These calculated values have been blurred a little, so none is exact.

Estimated (2+/0) thermodynamic transition level above the valence band edge for the (B_Si–Si_Hf) defect complex in zircon-type hafnium silicate (remark: the host may rearrange around B_Si–Si_Hf(+2)) (approximate r2SCAN meta-GGA): -0.15 eV.
Turning to B on N's site next to Si on B's site in h-BN (P63/mmc), the approximate r2SCAN meta-GGA (0/−) thermodynamic transition level above the valence band edge amounts to 2.36 eV.
In approximate PBE0, the (+/−) thermodynamic transition level above the valence band edge associated with the (Si_N–Oᵢ) defect complex in β-silicon nitride (remark: Si_N–O_i(+1) can rearrange into a lower defect; the host may rearrange around Si_N–O_i(+1); Si_N–O_i can rearrange into a lower defect) is about 2.5 eV.
In this work, the (3−/4−) thermodynamic transition level above the valence band edge for the (Si_Al–V_N) defect complex in 2H-aluminum nitride (remark: Si_Al–v_N(-4) may not be converged) at the approximate PBE0 level is 5.59 eV.
Going by approximate HSE06 hybrid DFT, the (−/2−) thermodynamic transition level above the valence band edge for Ca on Hf's site next to Nb on Hf's site in monoclinic HfO2 (P21/c) should be about 4.11 eV.
For the (C_O–N_O) defect complex in HZO (HfZrO₄) (Pc, ordered alloy) (remark: a level of C_O–N_O may be missing), the (−/3−) thermodynamic transition level above the valence band edge expected from approximate PBE0 is 3.8 eV.
Approximate HSE06 hybrid DFT (3−/4−) thermodynamic transition level above the valence band edge for the (Ca_Ga–V_Ga) defect complex in α-gallium nitride (remark: Ca_Ga–v_Ga(-4) may not be converged; Ca_Ga–v_Ga can rearrange into a lower defect): 3.2 eV.
Approximate r2SCAN meta-GGA predicts the (2+/+) thermodynamic transition level above the valence band edge for the (Hᵢ–Oᵢ) defect complex in c-indium(III) oxide to be about 0.2 eV.
We report the approximate HSE06 hybrid DFT (2+/0) thermodynamic transition level above the valence band edge for the (F_O–Y_Sn) defect complex in romarchite (tin monoxide) (remark: F_O–Y_Sn(+2) has rearranged away from the named sites; F_O–Y_Sn(0) has rearranged away from the named sites) as 0.41 eV.
The approximate r2SCAN meta-GGA (0/−) thermodynamic transition level above the valence band edge for the (Ga_As–Se_As) defect complex in cubic gallium arsenide is about 0.2 eV.
Property: (−/2−) thermodynamic transition level above the valence band edge; system: the (Sr_La–Zr_La) defect complex in hexagonal lanthana (remark: the host may rearrange around Sr_La–Zr_La(-1)); approximate HSE06 hybrid DFT value: about 5.02 eV.
For the (Si_La–V_O) defect complex in A-lanthana (remark: the host may rearrange around Si_La–v_O(-3)), the (2−/3−) thermodynamic transition level above the valence band edge at the approximate r2SCAN meta-GGA level of theory is 4.26 eV.
[approximate PBE0] The (2+/+) thermodynamic transition level above the valence band edge for O on F's site next to a vacancy of Ca in CaF2 (Fm-3m) (remark: O_F–v_Ca(+1) can rearrange into a lower defect; the host may rearrange around O_F–v_Ca(+1); O_F–v_Ca can rearrange into a lower defect) is 1.18 eV.
Note on the (Al_Si–Y_Hf) defect complex in hafnium silicate (HfSiO₄) (I4₁/amd) (remark: the host may rearrange around Al_Si–Y_Hf(+1)): (+/−) thermodynamic transition level above the valence band edge with approximate HSE06 hybrid DFT is 0.77 eV.
Approximate PBE0 predicts the (+/−) thermodynamic transition level above the valence band edge for the (Ga_Al–Ge_Al) defect complex in wurtzite aluminum nitride to be 4.74 eV.
For C on O's site next to W on In's site in bixbyite In2O3 (Ia-3) (remark: C_O–W_In(+7) has rearranged away from the named sites; the host may rearrange around C_O–W_In(+7); C_O–W_In(+7) may not be converged; C_O–W_In(+6) has rearranged away from the named sites; the host may rearrange around C_O–W_In(+6); C_O–W_In(+6) may not be converged; a level of C_O–W_In may be missing), the approximate PBE0 (7+/6+) thermodynamic transition level above the valence band edge is 1.4 eV.
